Estimated by a model fitted to DFT

- orthorhombic Sc<sub>2</sub>Te<sub>3</sub> (001)/rhombohedral NaInSe<sub>2</sub> (10-14) stack: ML-estimated r²SCAN+rVV10 work of separation W<sub>sep</sub> 0.41 J/m^2